Estimated by a model fitted to DFT

Task: estimate the ML-estimated r2SCAN+rVV10 result for hexagonal ZrB2(11-20) covered by cubic YNi2(100).
Answer: work of separation 3.9 J m-2

Q: What does ML-estimated r2SCAN+rVV10 give for cubic LaPd3(100) covered by tetragonal Ti4O5(001)?
A: The work of separation is 2.5 J m-2.

Task: estimate the ML-estimated r2SCAN+rVV10 result for cubic Pb(111) covered by cubic Na(100).
Answer: work of separation 0.7 J m-2

Q: What does ML-estimated r2SCAN+rVV10 give for Pnma BaBr2(001) on Fm-3m PbS(111)?
A: The work of separation is 0.3 J m-2.

Task: estimate the ML-estimated r2SCAN+rVV10 result for rhombohedral AgScO2(0001) covered by cubic ZnAl2O4(111).
Answer: work of separation 3.1 J m-2

Q: What does ML-estimated r2SCAN+rVV10 give for F-43m GaN(111)A on P-3m1 MgO2H2(0001)?
A: The work of separation is 0.5 J m-2.

Task: estimate the ML-estimated r2SCAN+rVV10 result for cubic Na3OCl(110) covered by cubic CaF2(110).
Answer: work of separation 0.8 J m-2

Q: What does ML-estimated r2SCAN+rVV10 give for trigonal BaMg2P2(0001) covered by hexagonal CuS(0001) (remark: this method failed a lab check: work of separation)?
A: The work of separation is 1.2 J m-2.

Q: What does ML-estimated r2SCAN+rVV10 give for monoclinic CoGe(110) covered by monoclinic Pd7Se2(001)?
A: The work of separation is 2.8 J m-2.

Task: estimate the ML-estimated r2SCAN+rVV10 result for tetragonal CuGaSe2(103) covered by tetragonal Pt2Si(112) (remark: this method failed a lab check: work of separation).
Answer: work of separation 1.4 J m-2

Task: estimate the ML-estimated r2SCAN+rVV10 result for Fm-3m Pb(111) on Cmcm CaSO4(100) (remark: this method failed a lab check: work of separation).
Answer: work of separation 0.3 J m-2

Task: estimate the ML-estimated r2SCAN+rVV10 result for Im-3m Mo(110) on I4/mcm Hf2Si(211).
Answer: work of separation 4.9 J m-2

Task: estimate the ML-estimated r2SCAN+rVV10 result for rhombohedral Sb2Te3(0001) covered by rhombohedral TlSbTe2(0001).
Answer: work of separation 0.3 J m-2

Q: What does ML-estimated r2SCAN+rVV10 give for tetragonal ZrO2(100) covered by orthorhombic Fe3Al2Si4(010) (remark: this method failed a lab check: work of separation)?
A: The work of separation is 2.6 J m-2.

Task: estimate the ML-estimated r2SCAN+rVV10 result for monoclinic HfS3(001) covered by cubic FeSi(110).
Answer: work of separation 1 J m-2

Task: estimate the ML-estimated r2SCAN+rVV10 result for orthorhombic Y3Ge4(001) covered by cubic ErAs(100).
Answer: work of separation 1.3 J m-2